At the ML-DFT-r2SCAN level, amorphous Al61Y27Si12 oxide (remark: a learned potential made the glass) shows a formation energy of -3.30 eV/atom.